Values estimated by a neural network for materials that may not exist

ML-r²SCAN run on MgLaGe4N7 in P63mc finished: hole effective mass = 2.49 m_e
ML-r2SCAN, averaged at 300 K, over all directions run on LiSrBiH4F2 in I4mm finished: ⟨m_h*⟩ = 0.38 m_e
ML-r2SCAN+U+rVV10 run on CaMnCl6 in C2 finished: hole effective mass = 3.7 m_e
ML-r2SCAN+rVV10 run on Na2CeAg2Te4 in C2/m finished: hole effective mass = 0.99 m_e
ML-r2SCAN+rVV10 run on Co9H14Br5Cu2N in P-1 finished: hole effective mass = 7.6 m_e
ML-r²SCAN run on CaTi(BO3)2 in R-3 finished: hole effective mass = 2.53 m_e
ML-r²SCAN run on Na3Li13Ac4SO19 in P2221 finished: hole effective mass = 4.0 m_e
ML-r2SCAN+rVV10 run on ZnAs2Se4 in Fd-3m finished: hole effective mass = 0.69 m_e
ML-r²SCAN run on Ba10(PO4)6Se in P-3 finished: hole effective mass = 15.2 m_e
ML-r2SCAN+U run on MnAlF5 in Cmcm finished: hole effective mass = 13.9 m_e
ML-r2SCAN+U run on K2Li2CoTeO6 in C2 finished: hole effective mass = 10.6 m_e
ML-r2SCAN+rVV10 run on RbBiCdCl6 in P312 finished: hole effective mass = 13.4 m_e
ML-r²SCAN run on Na2HfZrP2O10 in C2/c finished: hole effective mass = 4.2 m_e
ML-r2SCAN+rVV10 run on RaSrGeS4 in P21/m finished: hole effective mass = 0.91 m_e
ML-r2SCAN+rVV10 run on C24H10N2Na2O18Ba4 in C2/m finished: hole effective mass = 12.5 m_e
ML-r²SCAN run on CsRbCaH4 in I4mm finished: hole effective mass = 2.15 m_e
ML-r2SCAN+rVV10 run on C10H12N4O3 in C2/m finished: hole effective mass = 7.4 m_e
ML-r2SCAN+rVV10 run on C5H9N3O2 in P21/c finished: hole effective mass = 7.3 m_e
ML-r2SCAN+U run on Sr4Li4MgTeO10 in P2/c finished: hole effective mass = 3.01 m_e
ML-r²SCAN run on Gd24O33(AsO4)2 in P222 finished: hole effective mass = 8.1 m_e
an ML model of a calculation of effective masses (r2SCAN on HSE06's structure, without spin-orbit coupling) run on CuAu3Si2Al2Te8 in P-4 finished: ⟨m_h*⟩ = 0.49 m_e
ML-r2SCAN+rVV10 run on NaYGaSbO6 in C2/c finished: hole effective mass = 3.7 m_e
ML-r²SCAN run on Al2O(NO4) in P-1 finished: hole effective mass = 5.1 m_e
ML-r²SCAN run on AlGa2FeO6 in C2 finished: hole effective mass = 5.0 m_e
ML-r²SCAN run on Ca(SCAs)2 in C2/c finished: hole effective mass = 0.75 m_e
ML-r²SCAN run on Ba2TmMn3O6 in P4/mmm finished: hole effective mass = 1.85 m_e
ML-r2SCAN+rVV10 run on Cs3MgCd2Cl9 in P-3m1 finished: hole effective mass = 1.51 m_e
ML-r²SCAN run on Zn4(CN2)N2 in P3m1 finished: hole effective mass = 1.22 m_e
ML-r²SCAN run on BaBiBS4 in P21/m finished: hole effective mass = 1.19 m_e
ML-r²SCAN run on CsRbSr2H12Ir2 in Cc finished: hole effective mass = 29.9 m_e
ML-r²SCAN run on HfZrCr2W2O16 in P1 finished: hole effective mass = 9.3 m_e
ML-r²SCAN run on KGeO(PO4) in Pna21 finished: hole effective mass = 5.4 m_e